Rough figures, taken from calculations and perturbed at random

approximate HSE06 run on monoclinic ZrO2, C on O's site next to Y on Zr's site finished: charge-conserving binding energy for C_O(+1) + Y_Zr(-1) → C_O–Y_Zr(0) = 0.58 eV
approximate HSE06 run on 3C-SiC, V_Si vacancy beside a N_C substitution (remark: v_Si can rearrange into a lower defect) finished: binding energy (positive if they attract) (N_C(+1) + v_Si(-1) + e⁻ → N_C–v_Si(-1)) = 3.02 eV